Rough figures, taken from calculations and perturbed at random

beta-trisilicon tetranitride, vacancy-C pair (V$_\text{N}$–C$_\text{Si}$)
functional: approximate HSE06 hybrid DFT
remark: C_Si–v_N can rearrange into a lower defect
binding energy (positive if they attract) (C_Si(-1) + v_N(-1) → C_Si–v_N(-2)): 1.84 eV

elemental silicon (Si), Zn-Se pair (Zn$_\text{Si}$–Se$_\text{Si}$)
functional: approximate HSE06 hybrid DFT
transition level above valence band (+1/0): -0.2 eV

hafnium dioxide (HfO$_2$) (Pca2$_1$), vacancy-Mg pair (V$_\text{O}$–Mg$_\text{Hf}$)
functional: approximate HSE06 hybrid DFT
transition level above valence band (-1/-2): 4.5 eV

alpha-aluminium oxide, vacancy-N pair (V$_\text{O}$–N$_\text{O}$)
functional: approximate HSE06 hybrid DFT
binding energy (positive if they attract) (N_O(0) + v_O(+2) → N_O–v_O(+2)): 0.67 eV

ZnSe (F-43m), Hf migration by the interstitial mechanism, zinc-blende, charge +2
functional: approximate HSE06 hybrid DFT
migration barrier (in all three dimensions): 0.43 eV

calcium difluoride (CaF$_2$) (Fm$\bar{3}$m), vacancy-mediated Zn diffusion on the Ca sublattice, fluorite-type, doubly negative
functional: approximate HSE06 hybrid DFT
migration barrier (in all three dimensions): 1.78 eV

nickel monosilicide (NiSi) (Pnma), vacancy-mediated Nb diffusion on the Ni sublattice, orthorhombic
functional: approximate r2SCAN meta-GGA
migration barrier (along [0 1 0]): 1.39 eV

gallium mononitride (GaN), Ge-B pair (Ge$_\text{Ga}$–B$_\text{Ga}$)
functional: approximate HSE06 hybrid DFT
binding energy (positive if they attract) (Fermi level at the conduction band's bottom): -0.09 eV

m-zirconium oxide, H-vacancy pair (H$_\text{i}$–V$_\text{O}$)
functional: approximate HSE06 hybrid DFT
binding energy (positive if they attract) (v_O(-1) + H_i(-1) → v_O–H_i(-2)): 0.57 eV

titanium(III) nitride (TiN), vacancy-mediated Re diffusion on the Ti sublattice
functional: approximate r2SCAN meta-GGA
migration barrier (in all three dimensions): 4.2 eV

aluminium nitride (AlN), Be-B pair (Be$_\text{Al}$–B$_\text{Al}$)
functional: approximate HSE06 hybrid DFT
binding energy (positive if they attract) (B_Al(0) + Be_Al(0) → B_Al–Be_Al(0)): 0.64 eV

sinoite (disilicon dinitride oxide), vacancy-C pair (V$_\text{N}$–C$_\text{N}$)
functional: approximate HSE06 hybrid DFT
remark: C_N–v_N(0) can rearrange into a lower defect; C_N–v_N can rearrange into a lower defect; v_N(0) can rearrange into a lower defect; v_N can rearrange into a lower defect
binding energy (positive if they attract) (between neutral defects): 1.5 eV

C (Fd-3m), S on C's site next to S on C's site
functional: approximate HSE06 hybrid DFT
binding energy (positive if they attract) (between neutral defects): 1.65 eV

4H-carborundum, H-Mg pair (H$_\text{i}$–Mg$_\text{Si}$)
functional: approximate HSE06 hybrid DFT
transition level above valence band (0/-1): 0.56 eV

2H-tungsten(IV) selenide, tungsten divacancy (V$_\text{W}$–V$_\text{W}$)
functional: approximate HSE06 hybrid DFT
binding energy (positive if they attract) (between neutral defects): 2.9 eV

boron nitride (BN) (P6$_3$/mmc), migration of the As interstitial, hexagonal, singly negative
functional: approximate r2SCAN meta-GGA
migration barrier (within the (0 0 1) plane): 0.04 eV

La2O3 (P-3m1), F migration by the vacancy mechanism, hexagonal, on O's site, paired with a vacancy of O, charge +3
functional: approximate r2SCAN meta-GGA
remark: The guest and the vacancy have formal charges of one sign, so they may repel, and be kept together only by the definition
migration barrier (within the (0 0 1) plane): 0.57 eV

ordered Hf$_{0.5}$Zr$_{0.5}$O$_2$ (Pc), N-N pair (N$_\text{O}$–N$_\text{O}$), chemically ordered alloy
functional: approximate HSE06 hybrid DFT
remark: N_O–N_O(+4) may not be converged
binding energy (positive if they attract) (N_O(+2) + N_O(+2) → N_O–N_O(+4)): 3.13 eV

alpha-tin(II) oxide, Y-Y pair (Y$_\text{Sn}$–Y$_\text{Sn}$)
functional: approximate HSE06 hybrid DFT
binding energy (positive if they attract) (Y_Sn(+1) + Y_Sn(+1) → Y_Sn–Y_Sn(+2)): 0.42 eV

zinc monoxide (ZnO), vacancy-Cu pair (V$_\text{Zn}$–Cu$_\text{Zn}$)
functional: approximate HSE06 hybrid DFT
transition level above valence band (+1/0): -0.11 eV

quartz (silicon(IV) oxide) (P3$_2$21), S-F pair (S$_\text{O}$–F$_\text{O}$)
functional: approximate HSE06 hybrid DFT
remark: F_O–S_O(+1) has rearranged away from the named sites
binding energy (positive if they attract) (F_O(+1) + S_O(0) → F_O–S_O(+1)): 1.11 eV

indium gallium zinc oxide (InGaZnO$_4$) (P2/m), N-Li pair (N$_\text{O}$–Li$_\text{Zn}$), chemically ordered alloy
functional: approximate HSE06 hybrid DFT
remark: Li_Zn–N_O(+4) has rearranged away from the named sites; Li_Zn–N_O(+4) may not be converged
transition level above valence band (+4/+3): 0.87 eV